Values estimated by a neural network (not simulated directly):

When MgAuGa2Se4 (space group I-4) is calculated with ML-r2SCAN+rVV10, the atomisation energy per atom including spin-orbit effects is 3.4 eV per atom.